Within ML-DFT (r2SCAN), orthorhombic YGaO3 in Pnma, No. 62 is found to have an E-modulus of 247 GPa.

Within ML-DFT (r2SCAN), Al5Cr2Rh2 in P2/m is found to have an E-modulus of 197 GPa.

orthorhombic YZn4Al2 in Pnma, No. 62 was studied in ML-DFT (LDA), where its E-modulus equals 124 GPa.

Within ML-r2SCAN+rVV10, Tl6Sn2Se3S in P-3m1 is found to have an E-modulus of 42 GPa.

monoclinic SrAl(PO4)F2 in P2_1/c, No. 14 was studied in ML-r2SCAN+U, where its E-modulus equals 135 GPa.

Within ML-DFT (r2SCAN), cubic ZrNi13 in Fm-3c, No. 226 is found to have an E-modulus of 241 GPa.

Within ML-r2SCAN+rVV10, monoclinic Ag2P7 in C2/m, No. 12 is found to have an E-modulus of 92 GPa.

monoclinic SrRuO in P2/c, No. 13 was studied in ML-DFT-PBEsol, where its E-modulus equals 106 GPa.

monoclinic Li3Ca2USe6 in C2/m, No. 12 was studied in ML-DFT (r2SCAN), where its E-modulus equals 59 GPa.

Within ML-DFT (r2SCAN), orthorhombic Rb3AsSe4 in Pnma, No. 62 is found to have an E-modulus of 19 GPa.

monoclinic Y15In6Cu3Ag2Au9 in C2/m, No. 12 was studied in ML-DFT (r2SCAN), where its E-modulus equals 85 GPa.

Within ML-r2SCAN+rVV10, rhombohedral ZnAl2SnO6 in R3, No. 146 is found to have an E-modulus of 265 GPa.

Within ML-DFT (r2SCAN), Mg2Zn2Cd3CoPt4Rh in P4/mmm is found to have an E-modulus of 139 GPa.

Rh3Ni2Pd in Cmmm was studied in ML-DFT (r2SCAN), where its E-modulus equals 263 GPa.

tetragonal InBiO3 in P-42m, No. 111 was studied in ML-DFT (r2SCAN), where its E-modulus equals 97 GPa.

orthorhombic V3CTe in Cmcm, No. 63 was studied in ML-DFT-PBEsol, where its E-modulus equals 169 GPa.

Within ML-DFT (r2SCAN), monoclinic Ca3RuCu2 in P2_1/c, No. 14 is found to have an E-modulus of 51 GPa.

orthorhombic Ba2GeSb2 in Cmc2_1, No. 36 was studied in ML-DFT (LDA), where its E-modulus equals 47 GPa.

Within ML-r2SCAN+rVV10, MnSbS2Br in C2/m is found to have an E-modulus of 66 GPa.

zinc blende AgBr was studied in ML-DFT (r2SCAN), where its E-modulus equals 11 GPa.

LiSr3RuO6 in R-3c was studied in ML-DFT (r2SCAN), where its E-modulus equals 145 GPa.

cubic ScVPt4 in Fm-3m, No. 225 was studied in ML-DFT (r2SCAN), where its E-modulus equals 232 GPa.

orthorhombic K2Mg3Te4 in C222, No. 21 was studied in ML-r2SCAN+rVV10, where its E-modulus equals 26 GPa.

monoclinic Ti2Cr2Ir3Pd in P2_1, No. 4 was studied in ML-DFT-PBEsol, where its E-modulus equals 291 GPa.

Within ML-DFT (r2SCAN), triclinic Ni3ZnSi2 in P1, No. 1 is found to have an E-modulus of 201 GPa.

Within ML-r2SCAN+rVV10, La4I2Te5 in Immm is found to have an E-modulus of 34 GPa.

hexagonal NaIn3SnP4 in P6_3mc, No. 186 was studied in ML-r2SCAN+rVV10, where its E-modulus equals 64 GPa.

Within ML-DFT (r2SCAN), orthorhombic Sr3Co3SiAs2H3 in Cmce, No. 64 is found to have an E-modulus of 105 GPa.

tetragonal Y2Pd2O5 in P4_2/m, No. 84 was studied in ML-DFT (r2SCAN), where its E-modulus equals 149 GPa.

Within ML-r2SCAN+rVV10, K2Se3 in Cmc21 is found to have an E-modulus of 30 GPa.

Within ML-DFT (r2SCAN), tetragonal Sr3FeRuO7 in I4mm, No. 107 is found to have an E-modulus of 191 GPa.

Within ML-DFT (r2SCAN), orthorhombic La13Ga2 in Cmmm, No. 65 is found to have an E-modulus of 37 GPa.